Predictions of a model fitted to DFT for real and hypothetical materials.

Calculations on NaSi2N3 in Imm2 with ML-r2SCAN meta-GGA yield a predicted band gap of 3.83 eV. Calculations on La2Al12NiAu3 in P4/nmm with ML-r2SCAN meta-GGA yield a predicted band gap of 0.00 eV.